Surrogate-model predictions

formula  method  remark  work of separation [J/m²]
Sr3SnO(100) [Pm-3m]/CaTiO3(100) [Pnma] interface  surrogate r²SCAN+rVV10  this method failed a lab check: work of separation  1.38
Ti8C5(01-12) [R-3m]/ZnSnSb2(100) [I-42d] interface  surrogate r²SCAN+rVV10  this method failed a lab check: work of separation  1.91
Nb3Al2C(110) [P4132]/V2C(110) [Pbcn] interface  surrogate r²SCAN+rVV10  -  4.92
Pm-3m YbHg(111) on Pnma BaI2(001)  surrogate r²SCAN+rVV10  this method failed a lab check: work of separation  0.75
Ni(111) on a B-ended AlB2(0001) substrate  surrogate r²SCAN+rVV10  this method has passed no lab check, and failed one on pairs that react  4.28
Co(0001) on NbN(001) (rock salt structure)  surrogate r²SCAN+rVV10  this method has passed no lab check, and failed one on pairs that react  3.07
FeNi(001) [P4/mmm]/Nb2C(100) [Pnma] interface  surrogate r²SCAN+rVV10  -  3.59
ScPt(110) [Pm-3m]/GdGaO3(110) [Pnma] interface  surrogate r²SCAN+rVV10  this method failed a lab check: work of separation  1.79
Pm-3n V3Ge(111) on P63/mmc Co(0001)  surrogate r²SCAN+rVV10  -  4.33
Ti3InN(100) [Pm-3m]/SrNbO3(010) [Pnma] interface  surrogate r²SCAN+rVV10  -  3.98
RuB2(110) [Pmmn]/NiS(11-20) [R3m] interface  surrogate r²SCAN+rVV10  -  2.25
Nb5Se4(110) [I4/m]/ScNbO4(010) [P2/c] interface  surrogate r²SCAN+rVV10  this method failed a lab check: work of separation  0.93